Machine-learning estimates, not calculations

{"formula": "monoclinic ZrO2", "sg": "P21/c", "case": "W on Zr's site next to Y on Zr's site", "xc": "ML-estimated HSE06", "binding energy (W_Zr⁺ + Y_Zr⁻ ⇌ (W_Zr–Y_Zr)⁰, positive = bound) [eV]": 0.34}
{"formula": "zinc-blende InP", "sg": "F-43m", "case": "P on In's site next to interstitial Cr", "xc": "ML-HSE06", "binding energy (neutral pair from neutral constituents, positive = bound) [eV]": 1.21}
{"formula": "gallium(III) antimonide", "case": "hafnium interstitial migration, doubly positive", "xc": "ML-predicted HSE06", "migration barrier [eV]": 1.51}
{"formula": "zinc monoselenide", "case": "Vac_Zn-mediated Sc_Zn diffusion, singly negative", "xc": "surrogate r2SCAN", "migration barrier [eV]": 1.49}
{"formula": "cubic Y2O3", "sg": "Ia-3", "case": "As on O's site next to N on O's site", "xc": "ML-HSE06", "binding energy (As_O²⁺ + N_O²⁺ ⇌ (As_O–N_O)⁴⁺, positive = bound) [eV]": 2.46}
{"formula": "molybdenite (moly disulfide)", "sg": "P6₃/mmc, No. 194", "case": "sulfur vacancy defect adjacent to a silicon-on-molybdenum substitution (Vac_S–Si_Mo)", "xc": "surrogate HSE06", "binding energy (Si_Mo⁻ + Vac_S⁻ ⇌ (Si_Mo–Vac_S)²⁻, positive = bound) [eV]": 0.49}
{"formula": "tetragonal germanium(IV) oxide", "case": "lithium in an interstitial position adjacent to a nitrogen-on-oxygen substitution (Liᵢ–N_O)", "xc": "surrogate HSE06", "remark": "shallow levels aren't counted", "(+/4+) transition level above the valence band [eV]": 0.17}
{"formula": "cubic diamond (carbon)", "case": "hydrogen in an interstitial position adjacent to a substitutional vanadium atom", "xc": "ML-HSE06", "remark": "shallow levels aren't counted", "(0/+) donor level above the valence band [eV]": 1.42}